| formula | symmetry | system | method | energy of formation [eV] |
|---|---|---|---|---|
| Zr15Sc3Ru3N19 | C2/m, #12 | neutral V_N, N-rich | ML-r²SCAN | 1.57 |